Properties predicted by machine learning for real and hypothetical materials (not simulated directly):

orthorhombic Bi12HfO20 (space group Pnna, no. 52), Bi_Hf + Hf_Bi antisite pair, charge: 0
functional: ML-r2SCAN meta-GGA
energy required to interchange two atoms on nearby lattice sites: 1.16 eV

CrCuSi9Ru8 (space group Fm-3m), Cr and Cu on each other's sites, charge: 0
functional: ML-r2SCAN meta-GGA
energy required to interchange two atoms on nearby lattice sites: 0.22 eV

K3NiP11 (space group Cmc21), Ni and P on each other's sites, charge: 0
functional: ML-r²SCAN+rVV10
energy required to interchange two atoms on nearby lattice sites: 2.08 eV

tetragonal ZnAl2SnP4 (space group I-4, no. 82), Zn_Al + Al_Zn antisite pair, charge: 0
functional: ML-r2SCAN meta-GGA
energy required to interchange two atoms on nearby lattice sites: 0.35 eV